Neural-network predictions for materials that may not exist (not simulated directly):

ML-DFT-r2SCAN predicts that Hf2Ta2Nb5V4 in P-1 has a K_0 of 145 GPa.